Values estimated by a neural network

compound & symmetry & system & functional & remark & result \\
\hline
MnNbCu$_{2}$O$_{5}$ & C2 & - & ML-r2SCAN+U and HSE06 & - & static dielectric constant 21.7 \\
CaHgSn & P63mc & neutral Ca vacancy, Ca-rich & ML-r²SCAN & - & formation energy 1.96 eV \\
GaAsSb (Sb content 62.5%)–GaAsSb (Sb content 56.25%) heterointerface, coherently strained to (110)-oriented GaAs & - & - & ML-HSE06 + spin-orbit coupling & this method failed a lab check & electron barrier from the first layer into the second 0.06 eV \\
NbS$_{2}$ contact to 1L HfSe$_{2}$ & - & - & ML-r2SCAN+rVV10 & - & unrelaxed work of separation 0.27 J/m² \\
Hf$_{8}$ScVGe$_{5}$C$_{5}$ & I4/m & - & ML-GGA-PBEsol & - & shear modulus 99 GPa \\
AlPSb (Sb content 31.25%)–Al$_{0.3125}$Ga$_{0.6875}$As$_{0.5}$Sb$_{0.5}$ heterointerface, coherently strained to (001)-oriented In$_{0.9375}$Al$_{0.0625}$P & - & - & ML-HSE06 + spin-orbit coupling & this method failed a lab check & electron barrier from the first layer into the second 0.37 eV \\
GaAs–GaAs$_{0.5}$P$_{0.375}$Sb$_{0.125}$ heterointerface, coherently strained to (001)-oriented GaAs & - & - & ML-HSE06 + spin-orbit coupling & this method failed a lab check & electron barrier from the first layer into the second 0.18 eV \\
amorphous As53Al30Zr10P7 oxynitride with 16% N & - & - & ML-r2SCAN+rVV10 & a learned potential made the glass & formation energy -2.13 eV/atom \\
fcc Co (111)/cubic GaP (110) interface & - & - & ML-r2SCAN+rVV10 with HSE06 band edges & this method failed a lab check & electron barrier 1.00 eV \\
Al (001)/Na$_{2}$O (110) (antifluorite structure) interface & - & - & ML-r2SCAN+rVV10 & this method failed a lab check & work of separation 1.43 J/m² \\
TaTc deposited on HfSiO$_{4}$ & - & - & ML-r²SCAN & a learned potential made the glass & unrelaxed work of separation 2.01 J/m² \\
CaIn$_{2}$F$_{8}$ & P2$_{1}$/c & - & ML-GGA-PBEsol & - & bulk modulus 58 GPa \\
MgGa$_{2}$SnO$_{6}$ & R3 & - & ML-r2SCANh & without LO-TO splitting & highest zone-center phonon frequency 693 cm⁻¹ \\
YScSe$_{3}$ & C2/m & point defect Mg$_{Y}$, under the most favorable growth conditions for the defect & ML-r2SCAN+rVV10 with HSE06 band edges & further charges may be stable & formation energy with Fermi level in mid gap 0.38 eV \\
LaNiFe3 & Cmcm & - & ML-r²SCAN & - & plasma frequency 3.04 eV \\
DyZn$_{11}$Sn & C2/m & - & ML-r²SCAN & 4f levels left out & predicted band gap 0.00 eV \\
Ti$_{3}$AlC$_{2}$–3C-SiC (001) interface & - & - & ML-r2SCAN with HSE06 band edges & this method failed a lab check & electron barrier 0.22 eV \\
crystalline Hf$_{3}$Nb deposited on Al$_{2}$O$_{3}$ & - & - & ML-r²SCAN & a learned potential made the glass; this method failed a lab check & effective work function 3.65 eV \\
MgZnHfO$_{4}$ & I2$_{1}$3 & - & ML-r²SCAN & - & hole mass 2.92 m_e \\
amorphous Ge13Sn15Te38Se34 & - & - & ML-r2SCAN with HSE06's shift & a learned potential made the glass; this method failed a lab check & predicted Tauc gap 0.66 eV \\
CdSe–MgSeTe (Te content 75%) heterointerface, coherently strained to (001)-oriented GaSb & - & - & ML-HSE06 + spin-orbit coupling & this method failed a lab check & electron barrier from the first layer into the second 1.56 eV \\
BaCaPt$_{4}$ & F-43m & - & ML-r²SCAN & - & plasma frequency 4.18 eV \\
Al8GeO14 & Pmc21 & - & ML-r²SCAN & - & static dielectric constant 6.7 \\
BiSrVO$_{5}$ & P2$_{1}$/c & vanadium antisite on the Sr site, under the most favorable growth conditions for the defect & ML-r2SCAN with HSE06 band edges & further charges may be stable & formation energy with Fermi level in mid gap 1.30 eV \\